1. YHfSi (P4/nmm): ML-r2SCAN imaginary part of the dielectric constant due to interband transitions at 1 eV 22.2
2. La4Ni3Ge (Pmm2): ML-r2SCAN imaginary part of the dielectric constant due to interband transitions at 1 eV 33.1
3. Ta5W5Mo2 (C2/m): ML-r2SCAN imaginary part of the dielectric constant due to interband transitions at 1 eV 35.0
4. BaAu (I41/amd): ML-r2SCAN imaginary part of the dielectric constant due to interband transitions at 1 eV 23.1
5. LaPaCu4 (F-43m): ML-r2SCAN imaginary part of the dielectric constant due to interband transitions at 1 eV 57
6. LuTl3 (Pm-3m): ML-r2SCAN imaginary part of the dielectric constant due to interband transitions at 1 eV 45.4
7. TaMgSn2 (P4/mmm): ML-r2SCAN imaginary part of the dielectric constant due to interband transitions at 1 eV 28.4
8. Y5Mn2Sb (I4/mcm): ML-r2SCAN imaginary part of the dielectric constant due to interband transitions at 1 eV 32.1
9. Cu5AuZn4 (P4/mmm): ML-r2SCAN imaginary part of the dielectric constant due to interband transitions at 1 eV 12.3
10. Rh3Co3Sn (R-3m): ML-r2SCAN imaginary part of the dielectric constant due to interband transitions at 1 eV 45.8
11. Sr2LiGa7 (P4mm): ML-r2SCAN imaginary part of the dielectric constant due to interband transitions at 1 eV 21.1
12. NiCu3Zn2 (C2/m): ML-r2SCAN imaginary part of the dielectric constant due to interband transitions at 1 eV 26.7
13. Y8Zn (I4/mmm): ML-r2SCAN imaginary part of the dielectric constant due to interband transitions at 1 eV 37.7
14. VWNiPt3 (Pmm2): ML-r2SCAN imaginary part of the dielectric constant due to interband transitions at 1 eV 42.1
15. Sc4SnAs2P (P2/m): ML-r2SCAN imaginary part of the dielectric constant due to interband transitions at 1 eV 17.5
16. W3SnB3 (Cmcm): ML-r2SCAN imaginary part of the dielectric constant due to interband transitions at 1 eV 37.8
17. La4Sn5Ge2 (P2/m): ML-r2SCAN imaginary part of the dielectric constant due to interband transitions at 1 eV 37.0
18. Cd3Au5F10 (C2/m): ML-r2SCAN imaginary part of the dielectric constant due to interband transitions at 1 eV 0.478
19. Y4Cr2Pd3Pt9 (I4/m): ML-r2SCAN imaginary part of the dielectric constant due to interband transitions at 1 eV 39.5
20. La4Au3Zn (Pmm2): ML-r2SCAN imaginary part of the dielectric constant due to interband transitions at 1 eV 40.7
21. Ca2GaNiAu2In3 (Amm2): ML-r2SCAN imaginary part of the dielectric constant due to interband transitions at 1 eV 35.5
22. Sc3Ni4Ge2Si2 (C2/c): ML-r2SCAN imaginary part of the dielectric constant due to interband transitions at 1 eV 24.7
23. BaPd (Pnma): ML-r2SCAN imaginary part of the dielectric constant due to interband transitions at 1 eV 25.1
24. Nb3AlZn2Au3 (P1): ML-r2SCAN imaginary part of the dielectric constant due to interband transitions at 1 eV 38.4